Machine-learning estimates, not calculations

Formula, Functional, Work of separation [J/m²]
L12 VIr3(110)/L12 VRh3(110) junction, ML-predicted r2SCAN+rVV10, 7.1
hexagonal ZrB2(10-11)/cubic ScB12(111) junction, ML-predicted r2SCAN+rVV10, 4.7